Machine-learning estimates

When P63mc BeO(10-10) on Pnnm FeAs2(010), fit 2 is calculated with ML-r2SCAN+rVV10 with HSE06 band edges, the VBO (BeO − FeAs2) is -2.71 eV.
We ran ML-HSE on ZnAlCeN11 (No. 2) and found that its predicted E_g is 1.20 eV.
We ran ML-r²SCAN on AlAu4Sc5 (No. 123) and found that its bulk elastic modulus is 106 GPa.
We ran ML-HSE06+SOC on an Al0.125Ga0.875As0.5P0.5/In0.1875Ga0.8125As0.5625P0.4375 heterostructure on AlAs0.875Sb0.125(110) (remark: this method failed a lab check) and found that its VBO (Al0.125Ga0.875As0.5P0.5 − In0.1875Ga0.8125As0.5625P0.4375) is -0.05 eV.
We ran ML-r²SCAN on crystalline MoTiN2 on an a-Al2O3 substrate, with 7 O/nm² at the interface (remark: a learned potential made the glass; this method failed a lab check) and found that its effective workfunction Φ_eff is 6.16 eV.
We ran ML-r²SCAN on AlRu2Y2 (No. 71) and found that its modulus of rigidity (G) is 35.7 GPa.
When a copper antisite on the silver site (Cu(Ag)) in Ag4CuFeTiTeO8 (No. 2) is calculated with ML-HSE (remark: further charges may be stable), the E(+/0) - E_VBM is 0.55 eV.
When PbZrO3 (001) [Pbam] deposited on Ca4As2O (001) [I4/mmm] is calculated with ML-r2SCAN+rVV10 with HSE06 band edges, the VBO (PbZrO3 − Ca4As2O) is -2.71 eV.
We ran ML-r2SCAN+rVV10 on the MoSi2 (110)/single-layer HfS2 junction and found that its work per unit area to rigidly separate the interface is 0.76 J/m2.
When amorphous Mo40Ta24Co21Sr15 oxide is calculated with ML-r²SCAN (remark: a learned potential made the glass), the total dielectric constant (electronic + ionic) is 13.7.
We ran an ML model of the study of adsorption in HSE06+D4 (starting from r2SCAN's structures) on RbKO3(010) (No. 60) and found that its energy of adsorption of chlorine from D4-corrected HSE06 is -0.70 eV.
We ran ML-DD-r2SCANH with spin-orbit coupling on Sn4Rb8BrCl20F3 (No. 14) and found that its predicted E_g is 5.94 eV.
When BiRb2Cl5 (No. 62) is calculated with ML-HSEsol, the predicted E_g is 4.46 eV.
When AlInSnF6 (No. 149) is calculated with ML-r2SCAN+U, the electron effective mass m* is 0.92 m0.
We ran an ML model of a dielectric-dependent hybrid+SOC on β-Al1.25In0.5Ga0.25O3/β-Al0.5In0.25Ga1.25O3 on β-Al0.25Ga1.75O3(010) (remark: this method failed a lab check) and found that its CBO (β-Al0.5In0.25Ga1.25O3 − β-Al1.25In0.5Ga0.25O3) is -0.15 eV.
We ran ML-HSE06+SOC on an In0.625Ga0.375As0.5625P0.4375/InxAl1−xAs (x = 0.25) heterostructure on GaAs0.75Sb0.25(001) (remark: this method failed a lab check) and found that its VBO (In0.625Ga0.375As0.5625P0.4375 − In0.25Al0.75As) is 0.26 eV.
When Hf5TlB8Bi (No. 156) is calculated with ML-r²SCAN, the formation enthalpy is -0.84 eV per atom.
We ran ML-HSE06+SOC on an In0.25Ga0.75As0.25P0.75/InxAl1−xAs (x = 0.5) heterostructure on InP(001) (remark: this method failed a lab check) and found that its CBO (In0.5Al0.5As − In0.25Ga0.75As0.25P0.75) is 0.10 eV.
We ran ML-r2SCAN+rVV10 on Al4ScRbC4N10(010) (No. 14) and found that its VBM depth below vacuum is 4.60 eV.
We ran ML-r2SCAN+rVV10 on CaS (100) [Fm-3m] on top of LaVO4 (010) [P2_1/c] (remark: this method failed a lab check) and found that its work of separation per unit area is 0.62 J/m2.
When Nb2MnO7(010) (No. 14) (from the bulk band edges) is calculated with ML-HSE, the VBM depth below vacuum is 8.85 eV.
When melt-quenched amorphous Ga0.49Zn0.4Si0.11O1.355 is calculated with ML-r2SCAN with HSE06's shift (remark: a learned potential made the glass; this method failed a lab check), the predicted Tauc bandgap E_g is 3.15 eV.
When Na2Si2Se5(11-1) (No. 15) is calculated with ML-r2SCAN+rVV10, the surface formation energy is 0.27 J/m2.
When La2Zr2O7 (110) [Fd-3m] on top of CdS (10-10) [P6_3mc] is calculated with ML-r2SCAN+rVV10 (remark: this method failed a lab check), the work of separation per unit area is 0.61 J/m2.